Ta0.6Y0.4Te2.1/GaSb
functional: ML-r2SCAN with hybrid band edges
remark: a learned potential made the glass; this method failed a lab check
electron barrier: 1.31 eV

amorphous As52La39Sc9 oxynitride with 11% N
functional: ML-r²SCAN
remark: a learned potential made the glass
formation energy: -2.62 eV/atom

orthorhombic AlYAg2S4 (space group Pmn2_1, No. 31)
functional: ML-HSE
electronic permittivity: 5.19

tetragonal MoLaN2 (space group P4/mmm, No. 123)
functional: ML-GGA-PBEsol
bulk modulus: 206 GPa

orthorhombic Mg5Pd2Sr (space group Immm, No. 71), (103) facet
functional: ML-r²SCAN
work function: 3.44 eV

Cs4TeS5 (space group P21/m), (001) surface, from the bulk band edges
functional: ML-HSE
ionization potential: 4.05 eV

tetragonal CuTiRh2 (space group I4/mmm, No. 139)
functional: ML-r²SCAN
formation energy: -0.56 eV per atom

tetragonal GaCd2CuS4 (space group I-4, No. 82), V_{Cd} center
functional: ML-r2SCAN with HSE06 band edges
remark: further charges may be stable
transition level above valence band (0/-1): 0.32 eV